Values estimated by a neural network for real and hypothetical materials:

Cu2IrPd3In2 in P3m1, trigonal by ML-r2SCAN meta-GGA => estimated band gap 0.0 eV